Surrogate-model predictions

- tetragonal Hf3Si2 (110)/rhombohedral CaMgC2O6 (10-14): ML-predicted r²SCAN+rVV10 (remark: this method failed a lab check: work of separation) work of separation 1.2 J/m²
- Ca (001)/C (110) (diamond structure): ML-predicted r²SCAN+rVV10 (remark: this method failed its lab check) work of separation 2.8 J/m²
- orthorhombic YGe (010)/tetragonal IrO2 (100): ML-predicted r²SCAN+rVV10 work of separation 4.2 J/m²
- cubic Ra (100)/tetragonal YSi2 (001): ML-predicted r²SCAN+rVV10 work of separation 1.4 J/m²
- cubic SrTl (111)/cubic LaPd3 (111): ML-predicted r²SCAN+rVV10 work of separation 2.3 J/m²
- hexagonal TiB2 (10-12)/cubic Li2Se (110): ML-predicted r²SCAN+rVV10 (remark: this method failed a lab check: work of separation) work of separation 1.2 J/m²
- Co (0001)/B-terminated W2B (001) (CuAl2 type): ML-predicted r²SCAN+rVV10 (remark: this method has passed no lab check, and failed one on pairs that react) work of separation 4.7 J/m²
- rhombohedral SrSn2As2 (0001)/hexagonal TlInS2 (0001): ML-predicted r²SCAN+rVV10 (remark: this method failed a lab check: work of separation) work of separation 0.3 J/m²
- trigonal Er2O2Se (0001)/triclinic Bi4O7 (010): ML-predicted r²SCAN+rVV10 work of separation 0.7 J/m²
- tetragonal Hf2Si (211)/cubic ZrN (100): ML-predicted r²SCAN+rVV10 work of separation 2.3 J/m²
- Cc Cu2GeS3(010) on Ia-3 Dy2O3(110): ML-predicted r²SCAN+rVV10 work of separation 1.2 J/m²
- tetragonal Nb5Si3 (100)/cubic Lu2O3 (100): ML-predicted r²SCAN+rVV10 (remark: this method failed a lab check: work of separation) work of separation 2.2 J/m²
- P-3m1 Mg3Sb2(10-11) on R-3m RbHoSe2(10-14): ML-predicted r²SCAN+rVV10 work of separation 0.7 J/m²
- cubic Ti2C (100)/cubic Pb (111): ML-predicted r²SCAN+rVV10 work of separation 1.9 J/m²
- Fm-3m Au(110) on P63/mmc ZrNi3(10-10): ML-predicted r²SCAN+rVV10 work of separation 3.7 J/m²
- tetragonal Y2BiO2 (101)/cubic Pd (110): ML-predicted r²SCAN+rVV10 work of separation 2.4 J/m²
- hexagonal NbSe2 (0001)/tetragonal WSi2 (110): ML-predicted r²SCAN+rVV10 work of separation 1.4 J/m²
- tetragonal Ca2ZnN2 (110)/tetragonal BaS3 (001): ML-predicted r²SCAN+rVV10 work of separation 0.4 J/m²
- tetragonal CuAl2 (211)/cubic Cu3TaSe4 (110): ML-predicted r²SCAN+rVV10 (remark: this method failed a lab check: work of separation) work of separation 1 J/m²
- orthorhombic CaAg (010)/rhombohedral Ni3S2 (01-12): ML-predicted r²SCAN+rVV10 work of separation 2.2 J/m²
- monoclinic LaNbO4 (22-1)/trigonal SnSe2 (0001): ML-predicted r²SCAN+rVV10 work of separation 0.5 J/m²
- orthorhombic HfSi2 (001)/hexagonal Cr2AlC (0001): ML-predicted r²SCAN+rVV10 work of separation 4.5 J/m²
- I4/mmm Ba2SnO4(001) on R-3m KDyS2(10-14): ML-predicted r²SCAN+rVV10 work of separation 1 J/m²
- rhombohedral AgScO2 (0001)/cubic Rb2Se (111): ML-predicted r²SCAN+rVV10 work of separation 1.5 J/m²
- I-4 Ni3P(110) on Fm-3m CeO2(110): ML-predicted r²SCAN+rVV10 (remark: this method failed a lab check: work of separation) work of separation 1.2 J/m²
- cubic Rh (110)/cubic ErMg (100): ML-predicted r²SCAN+rVV10 work of separation 4.9 J/m²
- CoAl (110)/IrO2 (110) (rutile type): ML-predicted r²SCAN+rVV10 (remark: this method has passed no lab check, and failed one on pairs that react) work of separation 3.2 J/m²
- cubic HoHg (111)/cubic Ag (111): ML-predicted r²SCAN+rVV10 work of separation 2 J/m²
- orthorhombic BaGeO3 (001)/tetragonal HfSiO4 (110): ML-predicted r²SCAN+rVV10 work of separation 0.9 J/m²
- hexagonal TiSe (10-10)/tetragonal Pr2O2Te (101): ML-predicted r²SCAN+rVV10 (remark: this method failed a lab check: work of separation) work of separation 0.5 J/m²
- cubic Ge (100)/orthorhombic AlO2H (100): ML-predicted r²SCAN+rVV10 work of separation 0.5 J/m²
- cubic ZrRu (100)/monoclinic ZrTe3 (001): ML-predicted r²SCAN+rVV10 work of separation 2.7 J/m²